Surrogate-model predictions

estimated HSE06 run on m-HfO2, C on O's site next to Mo on Hf's site (remark: shallow levels aren't counted) finished: transition level below conduction band (+4/+3) = 3.37 eV